Estimated by a model fitted to DFT

Compound & Method & Remark & Work of separation [J/m²] \\
\hline
cubic BaO(100) on a tetragonal BaCu$_2$O$_2$(001) substrate & ML-predicted r2SCAN+rVV10 & - & 1.62 \\
hexagonal Cr$_2$AlC(0001) on a trigonal HfSe$_2$(0001) substrate & ML-predicted r2SCAN+rVV10 & this method failed a lab check: work of separation & 1.56 \\
Mg(0001)/C49-type TiSi$_2$(010) stack & ML-predicted r2SCAN+rVV10 & this method has passed no lab check, and failed one on pairs that react & 1.82 \\
monoclinic SrNb$_2$O$_6$(010) on an orthorhombic Sc$_2$Se$_3$(001) substrate & ML-predicted r2SCAN+rVV10 & - & 0.83 \\
monoclinic Ni$_3$Sn$_4$(001) on a tetragonal V$_8$N(100) substrate & ML-predicted r2SCAN+rVV10 & - & 3.89 \\
cubic TmMg(110) on a cubic HfN(100) substrate & ML-predicted r2SCAN+rVV10 & - & 2.36 \\
Re(0001)/LaGaO$_3$(120) stack & ML-predicted r2SCAN+rVV10 & this method failed a lab check: a work of adhesion's change between two substrates & 1.66 \\
cubic BaMoO$_3$(110) on a hexagonal ThNi$_2$(10-10) substrate & ML-predicted r2SCAN+rVV10 & - & 2.31 \\
cubic NaBr(110) on a tetragonal Pr$_2$O$_2$Te(103) substrate & ML-predicted r2SCAN+rVV10 & - & 0.55 \\
Pm-3m FeNi3(100) on P42/mnm Ti2N(111) & ML-predicted r2SCAN+rVV10 & - & 4.74 \\
tetragonal Bi$_2$O$_2$Se(101) on an orthorhombic YCuS$_2$(100) substrate & ML-predicted r2SCAN+rVV10 & - & 0.89 \\
cubic Sc$_3$InN(110) on a tetragonal TlInSe$_2$(110) substrate & ML-predicted r2SCAN+rVV10 & this method failed a lab check: work of separation & 2.09 \\